According to ML-r2SCAN, Ca7O2Zr3 [Cmmm, no. 65] has a density of 3.1 g/cm³.
According to ML-r2SCAN, CoRhZr2 [Pmn21, no. 31] has a spin polarisation of current of 0 %.
At the ML-HSE06 level, Br4NbORb [C2, no. 5] shows an estimated least direct gap with spin-orbit coupling of 2.7 eV.
According to ML-LDA, Co4LaSb12 [Im-3] has a states at Fermi level of 0.56 per eV per atom.
At the ML-GW (G₀W₀@r2SCAN) level, Ba4CaO11Te2 [P-1, no. 2] shows an estimated least direct gap with spin-orbit coupling of 6.0 eV.
At the ML-r2SCAN level, AuBiFe2P6 [Pmmm, no. 47] shows a resistivity times mean free path along best axis of 24 ×10⁻¹⁶ Ω m².
According to ML-r2SCAN+rVV10 shifted to the HSE06 gap, AgPuRbS3 [Cmcm, no. 63] has a direct absorption at 589 nm of 19 per μm.
According to ML-r2SCAN, Al7CaCu5 [Imm2, no. 44] has a highest plasma frequency of 5.5 eV.
At the ML-r2SCAN+rVV10 shifted to the HSE06 gap level, CH3SnNa3O7P2 [P21/m, no. 11] shows a direct absorption at 589 nm of 0 per μm.
According to ML-r2SCAN+U shifted to the HSE06 gap, AsCa3O8V [Pc, no. 7] has a Abbe number of 37.
According to ML-r2SCAN, Co5GaMn [P4/mmm, no. 123] has a resistivity times mean free path of 11 ×10⁻¹⁶ Ω m².
At the ML-r2SCAN+U level, CrSbO5 [C2/c] shows a largest spin moment within a sphere of 0.8 μB.
According to ML-r2SCAN, Co8In2As [P4/mmm] has an elastic constant (C44) of 85 GPa.
According to ML-r2SCAN, GaLaSe3 [Pna21, no. 33] has a largest clamped film e31f of 0.27 C/m².
According to ML-r2SCAN, Ti8IrAl2 [Immm] has a Debye temperature of 424 K.
At the ML-r2SCAN level, Ag4Bi2Ca2Sn [P4/mmm, no. 123] shows a states at the Fermi level of 0.26 per eV per atom.